Estimates, from a fitted model

LiZn0.35Mg0.65PS4    ML-estimated band gap    3.4 eV

RbSe3SrYb    ML-estimated band gap    1.5 eV